These calculated values have been blurred a little, so none is exact.

Our approximate DFT (r2SCAN) estimate of the activation barrier for 3D migration (upper bound) for vacancy-assisted diffusion of substitutional boron on silicon sites in 4H-carborundum (P63mc, charge state -2, unpaired electrons: 3) is about 4.10 eV.
For the activation barrier for 3D migration (upper bound) for vacancy-assisted diffusion of substitutional tin on hafnium sites in monoclinic hafnium(IV) oxide (P21/c, charge state -4), the approximate DFT (r2SCAN) value is about 4.18 eV.
The table lists the approximate DFT (r2SCAN) upper-bound migration energy Em parallel to the (0 1 0) plane for migration of the fluorine interstitial in ordered ferroelectric Hf0.5Zr0.5O2 (Pc, charge state -1) as about 1.46 eV.
In the approximate DFT (r2SCAN) description of migration of the fluorine interstitial in monoclinic hafnium(IV) oxide (P21/c, charge state +1) (remark: The r2SCAN search in 96 sites also met a path whose top is at only about 1.8 eV; At the highest saddle the closed shell isn't the lowest electronic state; If the spin changes on the way, to 2 unpaired electrons, the barrier in r2SCAN could be as low as 1.86 eV; If the spin changes on the way, to 2 unpaired electrons, the barrier in HSE06 could be as low as 2.31 eV), the activation barrier for 3D migration (upper bound) is about 2.38 eV.
With approximate DFT (r2SCAN), the upper-bound migration energy Em parallel to the (0 0 1) plane for Sb migration by the interstitial mechanism in GeO2 (P42/mnm, rutile, charge +5) is 3.21 eV.
According to approximate DFT (r2SCAN), the activation barrier for 3D migration (upper bound) for migration of the potassium interstitial in rhombohedral yttrium oxide fluoride (R-3m, charge state +1) equals about 3.49 eV.
The approximate DFT (r2SCAN) result for the activation barrier for 3D migration (upper bound) of Sb migration by the interstitial mechanism in GaN (P63mc, wurtzite, charge -1) (remark: In r2SCAN a form with the displaced host atom further from the guest, or the host further rearranged, lies up to 0.3 eV below the lowest compact form) is 2.60 eV.
For migration of the arsenic interstitial in monoclinic zirconium(IV) oxide (P21/c, charge state +5), the approximate DFT (r2SCAN) activation barrier for 3D migration (upper bound) is 3.03 eV.
This section concerns migration of the arsenic interstitial in zircon-type ZrSiO4 (I41/amd, charge state +3), whose activation barrier for 3D migration (upper bound) in approximate DFT (r2SCAN) is about 1.6 eV.
Method: approximate DFT (r2SCAN); property: activation barrier for 3D migration (upper bound); structure: vacancy-assisted diffusion of substitutional aluminum on silicon sites in 4H-carborundum (P63mc, charge state -2, unpaired electrons: 3) (remark: The lowest form has the vacancy as far from the guest as the definition allows, so they may repel, and be kept together only by the definition; If the spin changes on the way, to 1 unpaired electrons, the barrier in r2SCAN could be as low as 3.64 eV); value: about 4.6 eV.
Within the approximate DFT (r2SCAN) approximation, the activation barrier for 3D migration (upper bound) for P migration by the interstitial mechanism in CaF2 (Fm-3m, fluorite-type, charge -1) takes the value 0.22 eV.
Note on migration of the molybdenum interstitial in polar orthorhombic hafnium(IV) oxide (Pca21, charge state +2) (remark: If the spin changes on the way, to 2 unpaired electrons, the barrier in r2SCAN could be as low as 2.79 eV; If the spin changes on the way, to 2 unpaired electrons, the barrier in HSE06 could be as low as 2.98 eV): activation barrier for 3D migration (upper bound) with approximate DFT (r2SCAN) is about 3.77 eV.
As for migration of the zirconium interstitial in zircon-type hafnium(IV) silicate (I41/amd, charge state +4), the activation barrier for 3D migration (upper bound) with approximate DFT (r2SCAN) comes out at about 2.4 eV.
The approximate DFT (r2SCAN) value of the activation barrier for 3D migration (upper bound) for migration of the chromium interstitial in orthorhombic yttrium(III) fluoride (Pnma, charge state 0, unpaired electrons: 4) is 1.4 eV.
